Estimates for ideal, clean interfaces

ML-predicted r²SCAN+rVV10 gives tetragonal FePt(100) on a trigonal SnSe₂(0001) substrate (remark: this method failed a lab check: work of separation) a separation work of 2.29 J m⁻².

ML-predicted r²SCAN+rVV10 gives hexagonal HfB₂(0001) on a cubic InP(111)B substrate (remark: this method failed a lab check: work of separation) a separation work of 3.61 J m⁻².

ML-predicted r²SCAN+rVV10 gives P-43m Cu3NbS4(100) on P-31m SrSb2O6(10-12) a separation work of 0.94 J m⁻².

ML-predicted r²SCAN+rVV10 predicts that cubic ZnSe(100) on an orthorhombic LaInO₃(100) substrate has a separation work of 0.87 J m⁻².

ML-predicted r²SCAN+rVV10 predicts that tetragonal Ti₅Te₄(100) on a tetragonal Mo₅Si₃(101) substrate has a separation work of 1.63 J m⁻².

ML-predicted r²SCAN+rVV10 gives Pnma Co2Si(001) on Cmcm HfSi2(001) a separation work of 3.74 J m⁻².

ML-predicted r²SCAN+rVV10 gives cubic ErMg(100) on an orthorhombic Ni₃B(001) substrate a separation work of 4.04 J m⁻².

ML-predicted r²SCAN+rVV10 gives hexagonal WC(112̄0) on a hexagonal TaB₂(101̄2) substrate a separation work of 3.84 J m⁻².

ML-predicted r²SCAN+rVV10 gives TiSi₂(021) (Cmcm) on a cubic ScRh₃(110) substrate a separation work of 5.05 J m⁻².

ML-predicted r²SCAN+rVV10 gives cubic LaMg₂(100) on a tetragonal Mo₂N(001) substrate a separation work of 2.68 J m⁻².

ML-predicted r²SCAN+rVV10 predicts that monoclinic Ni₃Sn₄(100) on a hexagonal MnAs(101̄0) substrate has a separation work of 2.07 J m⁻².

ML-predicted r²SCAN+rVV10 gives orthorhombic Ca₃SiO(001) on a cubic K₃AuO(110) substrate a separation work of 0.95 J m⁻².

ML-predicted r²SCAN+rVV10 gives Cmcm ZrSi2(010) on I4/mmm VNi3(001) a separation work of 4.99 J m⁻².

ML-predicted r²SCAN+rVV10 gives K(110)/Ta-terminated TaN(101̄1) (tungsten carbide structure) (remark: this method has passed no lab check, and failed one on pairs that react) an ideal work of separation (W_sep) of 0.95 J m⁻².

ML-predicted r²SCAN+rVV10 gives tetragonal BaCu₂O₂(100) on a rhombohedral NaBiO₃(0001) substrate a separation work of 1.24 J m⁻².

ML-predicted r²SCAN+rVV10 gives P63/mmc Mg(10-11) on P-6m2 NbN(10-12) a separation work of 2.78 J m⁻².

ML-predicted r²SCAN+rVV10 gives rhombohedral Ni₃S₂(011̄2) on a cubic ScSb(100) substrate a separation work of 1.79 J m⁻².

ML-predicted r²SCAN+rVV10 gives hexagonal Cr₂AlC(0001) on a cubic K₂SnCl₆(100) substrate (remark: this method failed a lab check: work of separation) a separation work of 0.62 J m⁻².

ML-predicted r²SCAN+rVV10 gives orthorhombic Cu₂SnTe₃(010) on a cubic Ni₃Si(110) substrate a separation work of 2.4 J m⁻².

ML-predicted r²SCAN+rVV10 predicts that orthorhombic NiSi(001) on an orthorhombic FeSe₂(010) substrate (remark: this method failed a lab check: work of separation) has a separation work of 1.72 J m⁻².

ML-predicted r²SCAN+rVV10 gives hexagonal Dy(0001) on a monoclinic Pt₆Si₅(001) substrate a separation work of 4.28 J m⁻².

ML-predicted r²SCAN+rVV10 predicts that Fm-3m Pd(100) on I41md NbP(101) has a separation work of 4.09 J m⁻².

ML-predicted r²SCAN+rVV10 gives 4H SiC(101̄0) on a monoclinic BiO₂(111) substrate a separation work of 4.44 J m⁻².

ML-predicted r²SCAN+rVV10 gives InSe(0001) (P6₃/mmc) on a tetragonal Bi₂O₂Se(112) substrate a separation work of 0.32 J m⁻².

ML-predicted r²SCAN+rVV10 gives Fm-3m ScB12(100) on Pm-3n Nb3Ge(110) a separation work of 5 J m⁻².

ML-predicted r²SCAN+rVV10 predicts that Al₃Sc(111)/La-terminated La₂SiO₅(010) (X1 oxyorthosilicate type) (remark: this method failed a lab check: a work of adhesion's change between two substrates) has an ideal work of separation (W_sep) of 1.36 J m⁻².

ML-predicted r²SCAN+rVV10 predicts that hexagonal NiAs(101̄1) on an orthorhombic Ta₃S₂(010) substrate has a separation work of 0.93 J m⁻².

ML-predicted r²SCAN+rVV10 gives tetragonal Pa(110) on an orthorhombic RbO(011) substrate (remark: this method failed a lab check: work of separation) a separation work of 1.22 J m⁻².

ML-predicted r²SCAN+rVV10 predicts that P6/mmm YCo5(0001) on P63/mmc LaSeF(0001) (remark: this method failed a lab check: work of separation) has a separation work of 1.16 J m⁻².

ML-predicted r²SCAN+rVV10 gives Im-3m Fe(111) on I222 Ag2BaSnS4(010) (remark: this method failed a lab check: work of separation) a separation work of 1.99 J m⁻².

ML-predicted r²SCAN+rVV10 predicts that Im-3m Ta(110) on R-3 ScCl3(0001) (remark: this method failed a lab check: work of separation) has a separation work of 0.36 J m⁻².

ML-predicted r²SCAN+rVV10 predicts that Ca(111) on Ta-ended Ta2AlC(0001) (211 MAX structure) (remark: this method has passed no lab check, and failed one on pairs that react) has an ideal work of separation (W_sep) of 2.3 J m⁻².